Compound & Theory & Remark & V$_{th}$ shift [V] \\
\hline
amorphous SiO2/HfO2 with an oxide layer of 50% La and 50% Ce, at 3.6×10¹⁴ cations/cm² & ML-r2SCAN & a learned potential made the glass; this method failed a lab check; the HfO2 is largely crystalline & -0.543 \\
amorphous SiO2/HfO2 with an oxide layer of 50% Tb and 50% Th & ML-r2SCAN & a learned potential made the glass; this method failed a lab check; the HfO2 is largely crystalline & -0.386 \\
a-SiO$_{2}$/(Lu,Mo)O$_{x}$/a-HfO$_{2}$ (Lu:Mo = 75:25 in the interlayer) & ML-r2SCAN & a learned potential made the glass; this method failed a lab check; the HfO2 is largely crystalline & -0.153 \\
a-SiO$_{2}$/(Ge,Sr)O$_{x}$/a-HfO$_{2}$ (Ge:Sr = 50:50 in the interlayer) & ML-r2SCAN & a learned potential made the glass; this method failed a lab check; the HfO2 is largely crystalline & -0.633 \\
amorphous SiO2/HfO2 with an oxide layer of 50% Ta and 50% Ca & ML-r2SCAN & a learned potential made the glass; this method failed a lab check; the HfO2 is largely crystalline & -0.488 \\
a-SiO$_{2}$/(Eu,Nb)O$_{x}$/a-HfO$_{2}$ (Eu:Nb = 50:50 in the interlayer) & ML-r2SCAN & a learned potential made the glass; this method failed a lab check; the HfO2 is largely crystalline & -0.236 \\
a-SiO$_{2}$/(P,Ti)O$_{x}$/a-HfO$_{2}$ (P:Ti = 50:50 in the interlayer) & ML-r2SCAN & a learned potential made the glass; this method failed a lab check; the HfO2 is largely crystalline & -0.310 \\
a-SiO$_{2}$/(Nb,In)O$_{x}$/a-HfO$_{2}$ (Nb:In = 75:25 in the interlayer) & ML-r2SCAN & a learned potential made the glass; this method failed a lab check; the HfO2 is largely crystalline & -0.177 \\
amorphous SiO2/HfO2 with an oxide layer of 75% Sr and 25% Sc & ML-r2SCAN & a learned potential made the glass; this method failed a lab check; the HfO2 is largely crystalline & -0.958 \\
amorphous SiO2/HfO2 with an oxide layer of Ag & ML-r2SCAN & a learned potential made the glass; this method failed a lab check; the HfO2 is largely crystalline & -0.945 \\
a-SiO$_{2}$/(Pm,Tl)O$_{x}$/a-HfO$_{2}$ (Pm:Tl = 75:25 in the interlayer) & ML-r2SCAN & a learned potential made the glass; this method failed a lab check; the HfO2 is largely crystalline & -0.710 \\
amorphous SiO2/HfO2 with an oxide layer of 75% B and 25% Nd & ML-r2SCAN & a learned potential made the glass; this method failed a lab check; the HfO2 is largely crystalline & -0.312 \\
amorphous SiO$_{2}$/HfO$_{2}$ stack with an oxide layer whose cations are 50% beryllium and 50% thulium at a combined areal density of 3.6×10¹⁴ cm⁻² & ML-r2SCAN & a learned potential made the glass; this method failed a lab check; the HfO2 is largely crystalline & -0.133 \\
a-SiO$_{2}$/(Nb,Li)O$_{x}$/a-HfO$_{2}$ (Nb:Li = 75:25 in the interlayer) & ML-r2SCAN & a learned potential made the glass; this method failed a lab check; the HfO2 is largely crystalline & -0.434 \\
amorphous SiO2/HfO2 with an oxide layer of 75% Al and 25% Ba & ML-r2SCAN & a learned potential made the glass; this method failed a lab check; the HfO2 is largely crystalline & -0.402 \\
amorphous SiO$_{2}$/HfO$_{2}$ stack with an oxide layer whose cations are 50% indium and 50% vanadium at a combined areal density of 3.6×10¹⁴ cm⁻² & ML-r2SCAN & a learned potential made the glass; this method failed a lab check; the HfO2 is largely crystalline & -0.144 \\